Calculated results with some random noise added

compound, symmetry, system, method, remark, result
zinc-blende Si0.5Ge0.5, F-43m, "V_Si-P_Si associate, ordered alloy structure", approximate HSE06, P_Si–v_Si(+1) can rearrange into a lower defect; P_Si–v_Si can rearrange into a lower defect, transition level above valence band (+1/0) -0.29 eV
Si, -, Au_Si defect, approximate HSE06, at or just beyond a band edge in HSE06, transition level above valence band (+2/+1) -0.07 eV